# Learned estimates of DFT results for possibly hypothetical materials

We ran ML-r²SCAN on Ti4ZnCo6Si17B4 [P4/nmm] and found that its estimated electronic band gap is 0.00 eV.